Estimates, from a fitted model

For each compound: ML-estimated modulus of compression [gigapascals]; ML-estimated hardness [GPa]; ML-estimated Debye temperature [K]; ML-estimated formation energy [eV/atom]
Na₃YbH₆ = 25.0 2.3 367 -0.41
In₀.₇₁₄As₀.₁₂₆Te (space group #225) = 29.4 1.5 160 -0.38
LiZr₂PtC₇ = 126 13 424 -0.24
Mg₃Ta₂O₈ = 144 9 488 -3.13
GeNi₂B₄O₁₀ = 160 12 709 -2.20
CeScFe₄ = 109 5.3 305 -0.18
Fe0.576Sb1.344Ru2O6.88 = 200 12 499 -1.36
Ba0.92Ni4Sb8.18Sn3.82 = 79 4.9 263 -0.32
NaBr₂N = 13.1 0.43 151 -0.76
MgCdTe3 = 33.2 1.6 170 -0.56
Rb₃VSe₄ = 16.8 0.9 141 -1.16
Mg₀.₉₇Mn₀.₀₃O₂H₂ (space group #164) = 41.3 3.8 569 -1.90
Tl₂SiS₃ (space group #12) = 20.6 0.72 146 -0.63
Al₀.₈Co₆.₃₂W₀.₈₃₆Se₀.₀₄₄ = 205 5.0 449 -0.10
CaRu₂P₂O₈ = 85 8 441 -2.18
Ca₂MnIr₅Au₂ (space group #127) = 169 5.3 225 -0.31
Mg2SiSe4 (space group Fddd) = 50 2.8 282 -1.13
Sm₂MgO₄ = 139 8 458 -3.57
SmFeS2.97Se0.03 = 80 3.3 310 -1.47
ScBr₃ = 15.5 0.9 165 -1.99
PtAu = 227 1.2 209 0.03
CdNi(GeO₃)₂ = 146 7.5 458 -1.74
B₀.₉₂Co₀.₀₈ = 224 29 1136 -0.12
Sm₃SiI = 46.1 3.1 204 -0.98